## SrZnIn in #186, neutral In vacancy (V_In), at the In-rich extreme
ML-r2SCAN meta-GGA results
defect formation enthalpy ΔHf: 1.76 eV

## InGaIr2S6 in P21/m, neodymium at the indium position, in the growth limit that most favours this defect
ML-r2SCAN with HSE06 band edges results
remark: further charges may be stable
ΔHf (EF = E_VBM + Eg/2): 1.34 eV

## amorphous Sc0.8Ga0.2O1.5 in contact with gallium nitride
ML-r2SCAN with hybrid band edges results
remark: a learned potential made the glass; this method failed a lab check
CBO (Sc0.8Ga0.2O1.5 relative to GaN): 1.60 eV

## Na3ZrBe4FeN6 in #64
ML-HSE06 hybrid DFT results
predicted Eg: 2.41 eV

## Ba3FeAcSe6 in R-3c
ML-r2SCAN+rVV10 results
me*: 8.5 mₑ

## a-Si0.81Mg0.12Sc0.07O1.845
ML-HSE06 hybrid DFT results
remark: a learned potential made the glass
predicted bandgap energy with band tails included: 5.74 eV

## Mg9Al2P8 in #113, interstitial Al (Al_i) diffusion, ion charge: 3, path: the easiest
ML-HSE06 on a learned potential's paths results
migration energy barrier: 1.10 eV

## DyHf2Y2 in #139
ML-r2SCAN meta-GGA results
intrinsic resistivity at 300 K: 86 μΩ cm

## LaNi3Ir2 in #191, (10-10)-oriented surface
ML-RPBE results
DFT-RPBE adsorption energy E_ads of C: 1.75 eV

## Tm2VS4 in #29
ML-HSE06 hybrid DFT results
remark: 4f levels left out
predicted Eg: 1.66 eV

## K2ZrS3 in #63
ML-r2SCAN+rVV10 results
B0: 30.9 GPa

## gillespite I (BaFeSi4O10)
ML-r2SCAN meta-GGA results
average linear thermal expansivity at room temperature: 5.0 ppm/K

## CuHfO3 in #63
ML-HSE06 with spin-orbit coupling where it matters, over all directions results
me*: 2.29 mₑ

## LiBaCoF6 in #14
ML-r2SCAN+U results
G: 23.2 GPa

## K4NaMgP17 in #8
ML-HSE06 hybrid DFT results
predicted Eg: 2.63 eV

## silver niobate/BiAl0.25Sc0.75O3 on YSc0.25In0.75O3(001)
an ML model of a dielectric-dependent hybrid + spin-orbit coupling results
remark: this method failed a lab check
CBO (BiAl0.25Sc0.75O3 relative to AgNbO3): 1.11 eV

## zircon-type neodymium vanadate
ML-r2SCAN, quasi-harmonic to first order results
r²SCAN orientation-averaged coefficient of linear thermal expansion at room temperature: 3.4 ppm/K

## AuHg in #63
ML-r2SCAN meta-GGA results
formation energy from the elements: 0.03 eV/atom

## LiBa2B5O10 in #11
ML-r2SCAN meta-GGA results
formation energy from the elements: -2.86 eV/atom

## SnBi4Se7 in P-3m1, (10-12) surface
ML-r2SCAN+rVV10 results
surface energy: 0.48 J m⁻²

## TiRhCuZn in F-43m
ML-r2SCAN meta-GGA results
predicted Eg: 0.00 eV

## hafnium diselenide monolayer on an osmium(10-10) electrode
ML-r2SCAN+rVV10 results
energy per unit area to separate the interface into unrelaxed slabs: 1.38 J m⁻²

## amorphous SiO2/HfO2 with an oxide layer of 75% Th and 25% Sn
ML-r2SCAN meta-GGA results
remark: a learned potential made the glass; this method failed a lab check; the HfO2 is largely crystalline
change in threshold voltage: -0.326 V

## Au2SiS3 in #36, (010)-oriented surface, from the bulk band edges
ML-r2SCAN meta-GGA results
E_vac − E_VBM: 5.77 eV

## ZnTa on amorphous Al2O3
ML-r2SCAN meta-GGA results
remark: a learned potential made the glass
work per unit area to separate the interface without relaxation: 1.13 J m⁻²

## In₂₄.₅Sn₄.₇W₄.₃Si₂.₅O₆₄ glass
ML-r2SCAN+rVV10 results
remark: a learned potential made the glass
mass density (ρ): 6.61 g/cc

## Ca5Hg2P7 in #14
ML-r2SCAN meta-GGA results
average linear thermal expansivity at room temperature: 14.0 ppm/K

## LaZrScTe2N2 in #5
ML-r2SCAN meta-GGA results
hole mass: 0.36 mₑ

## iron (Fe) in #194, Y in dilute solid solution
ML-r2SCAN meta-GGA results
impurity solution energy relative to its pure element: 1.94 eV

## a-Bi0.85Pb0.15O1.425
ML-r2SCAN+rVV10 results
remark: a learned potential made the glass
mass density (ρ): 8.27 g/cc

## Fe5SiO8 in #14
ML-r2SCAN+U results
predicted Eg: 0.97 eV

## Ag2HgGeTe2S2 in C2
ML-r2SCAN meta-GGA results
G: 14.0 GPa